a-Al2O3 with a W3Tc overlayer by ML-r²SCAN (remark: a learned potential made the glass) => unrelaxed work of separation 2.42 J/m²
La4CuZn (P21/m) by ML-r²SCAN => formation energy -0.13 eV/atom
BiMg on amorphous SiO2 by ML-r²SCAN (remark: a learned potential made the glass; this method failed a lab check) => effective work function 3.65 eV
CuBS2 (I-42d, tetragonal) by ML-r2SCAN+rVV10, quasi-harmonic to first order => mean linear thermal expansion at 300 K by r2SCAN 8.2 10⁻⁶/K
NiIr (P4/mmm) by ML-r²SCAN => phonon-limited resistivity at 300 K 11.1 μΩ cm
LaAlSi2S6 (R3, rhombohedral), vacancy on the aluminum sublattice (VAl) by ML-HSE (remark: further charges may be stable) => transition level above valence band (0/-1) 0.74 eV
potassium thallium oxide (KTlO2) (R-3m, rhombohedral), hydrogen interstitial (H_i) by ML-DD-RSH-CAM (remark: further charges may be stable) => transition level above valence band (+1/0) 2.98 eV
rubidium cerium manganese sulfide (RbCeMnS3) (Cmcm, orthorhombic), (110) face by ML-r2SCAN+rVV10 => ionization energy 2.66 eV
AlP0.625As0.375–In0.1875Al0.1875Ga0.625P heterointerface grown on AlP0.75Sb0.25(001) by ML-HSE06+SOC (remark: this method failed a lab check) => hole barrier from the first layer into the second -0.28 eV
Ti2VIr3 intermetallic (P4/mmm, tetragonal) by ML-r²SCAN => plasma frequency 3.96 eV
CaMg2As2(0001) (P-3m1) on top of AlInP2(001) (P-4m2) [zincblende (100)] by ML-r2SCAN+rVV10 with HSE06 band edges => valence offset (film less substrate) 0.31 eV
W5Si3/Si(110) interface, with interfacial Pt by ML-r²SCAN => interface energy 0.87 J/m²
Sb(0001) on ZrO2(100) (polar orthorhombic hafnia structure) by ML-r2SCAN+rVV10 (remark: this method failed a lab check) => work of separation 0.38 J/m²
amorphous As48Ge20Se32 by ML-r2SCAN+rVV10 (remark: a learned potential made the glass) => density 4.61 g/cm³
barium tantalum nitride (Ba2TaN3) (C2/c, monoclinic) by ML-r²SCAN (remark: without LO-TO splitting) => highest zone-center phonon frequency 914 cm-1
scandium phosphide (Sc7P3) (P6_3mc, hexagonal), (0001) face by ML-r²SCAN => surface energy 1.36 J/m2
cesium hydrogen selenate (P2_1/c, monoclinic) by ML-r²SCAN => mean electron effective mass 0.63 m_e
Ca2Mg3ZnIn7 intermetallic (P2_1/c, monoclinic), (110) face by ML-r²SCAN => surface energy 0.63 J/m2
amorphous Te0.86La0.14 by ML-r2SCAN+rVV10 (remark: a learned potential made the glass) => density 5.75 g/cm³
amorphous SiO2/HfO2 interface modified by an oxide layer of 50 at.% Ca and 50 at.% W on a cation basis by ML-r²SCAN (remark: a learned potential made the glass; this method failed a lab check; the HfO2 is largely crystalline) => threshold shift -0.493 V
AgMg(110) on YVO4(100) (zircon structure) by ML-r2SCAN+rVV10 (remark: this method failed a lab check) => work of separation 0.89 J/m²
amorphous Sn0.63Ga0.3Mg0.07O1.78 by ML-r²SCAN (remark: a learned potential made the glass) => static dielectric constant 13.7
Cl3Zr2F14 (P-1, triclinic) by ML-r²SCAN => bulk modulus 13.2 GPa
CoGeRuO6 (P-31c, trigonal) by ML-r2SCAN+U => shear modulus 79 GPa